Learned estimates of DFT results for real and hypothetical materials (not simulated directly):

Calculations on WNi2Ir [No. 123] with ML-r2SCAN yield an absorption cross section per particle volume (C_abs/V) for a small sphere immersed in water, 700 to 1350 nm of 2.99 μm²/μm³.